Estimated by a model fitted to DFT

ML-HSE06 run on gallium monoarsenide, yttrium substitutional on gallium neighboring a gallium vacancy defect (YGa–VGa) finished: Eb for Fermi level in the middle of the gap (positive means attraction) = 0.34 eV
ML-predicted HSE06 run on 3C-carborundum, silver substitutional on silicon neighboring a chlorine substitutional on carbon (AgSi–ClC) finished: Eb for Ag_Si′′ + Cl_C^{••} ⇌ (Ag_Si–Cl_C)^{×} (positive means attraction) = 3.83 eV
ML-estimated r2SCAN run on bulk 2H-moly disulfide (No. 194), migration of the copper interstitial, charge state 0 finished: migration barrier = 0.58 eV
ML-HSE06 run on monoclinic zirconium(IV) oxide (No. 14), scandium substitutional on zirconium neighboring interstitial nitrogen (Sc_Zr–N_i) (remark: shallow levels aren't counted) finished: trap level Et − Ev (2-/3-) = 3.8 eV
surrogate HSE06 run on elemental silicon, indium at a substitutional site neighboring zinc at a substitutional site (InSi–ZnSi) finished: Eb for In_Si^{×} + Zn_Si^{•} ⇌ (In_Si–Zn_Si)^{•} (positive means attraction) = 1.47 eV
ML-predicted HSE06 run on β-trisilicon tetranitride (No. 176), barium substitutional on silicon neighboring interstitial sodium (Ba_Si–Na_i) finished: Eb for Ba_Si^{×} + Na_i^{•} ⇌ (Ba_Si–Na_i)^{•} (positive means attraction) = 0.86 eV
estimated HSE06 run on θ-aluminum(III) oxide (No. 12), magnesium substitutional on aluminum neighboring a tin substitutional on aluminum (MgAl–SnAl) finished: Eb for Mg_Al′ + Sn_Al′ ⇌ (Mg_Al–Sn_Al)′′ (positive means attraction) = -0.3 eV
estimated HSE06 run on wurtzite GaN (P63mc), Ag on Ga's site next to interstitial O finished: Eb for Ag_Ga^{×} + O_i^{×} ⇌ (Ag_Ga–O_i)^{×} (positive means attraction) = 0.85 eV
estimated HSE06 run on aluminium nitride, migration of the yttrium interstitial, charge state +1 finished: migration barrier = 1.36 eV
ML-predicted r2SCAN run on ZnO (P63mc), Fe migration by the interstitial mechanism, wurtzite, charge +3 finished: migration barrier = 0.82 eV
ML-estimated HSE06 run on monoclinic hafnium(IV) oxide (No. 14), titanium substitutional on hafnium neighboring interstitial iron (Ti_Hf–Fe_i) (remark: shallow levels aren't counted) finished: trap level Et − Ev (+/0) = 3.32 eV
surrogate HSE06 run on β-gallium sesquioxide (No. 12), sulfur substitutional on oxygen neighboring a tantalum substitutional on gallium (SO–TaGa) finished: Eb for S_O^{×} + Ta_Ga^{•} ⇌ (S_O–Ta_Ga)^{•} (positive means attraction) = -0.24 eV
ML-predicted HSE06 run on rhombohedral lanthanum aluminium oxide (No. 167), calcium substitutional on lanthanum neighboring a gallium substitutional on oxygen (CaLa–GaO) finished: Eb for Ca_La′ + Ga_O^{•••} ⇌ (Ca_La–Ga_O)^{••} (positive means attraction) = 1.04 eV
estimated HSE06 run on 2H-WSe2 (P63/mmc), Sc on W's site next to a vacancy of W finished: Eb for neutral pair from neutral constituents (positive means attraction) = 1.62 eV
ML-estimated HSE06 run on hexagonal boron nitride (No. 194), migration of the cobalt interstitial, charge state -1 finished: migration barrier = 0.24 eV
ML-predicted r2SCAN run on diamond-cubic carbon (No. 227), migration of the scandium interstitial, charge state +1 finished: migration barrier = 2.27 eV
estimated HSE06 run on bixbyite diindium trioxide (No. 206), diffusion of the Ta_In-Vac_In complex, charge state -1 finished: migration barrier = 3.28 eV
surrogate HSE06 run on hexagonal lanthanum sesquioxide, germanium substitutional on lanthanum neighboring interstitial cobalt (Ge_La–Co_i) (remark: shallow levels aren't counted) finished: trap level Et − Ev (-/2-) = 4.24 eV
ML-predicted HSE06 run on alpha-quartz SiO2 (P3221), Sb on Si's site next to Sr on Si's site (remark: shallow levels aren't counted) finished: acceptor ionization energy (0/-) = 2.59 eV
ML-predicted HSE06 run on Cu2O (Pn-3m), Fe on Cu's site next to Zr on Cu's site finished: Eb for Fermi level at the valence band maximum (positive means attraction) = -0.26 eV
estimated HSE06 run on monoclinic ordered Hf0.5Zr0.5O2 (No. 7), silver substitutional on hafnium neighboring a nitrogen substitutional on oxygen (AgHf–NO), alloy in an ordered configuration finished: Eb for Fermi level at the host's own trapped hole's level (positive means attraction) = 2.16 eV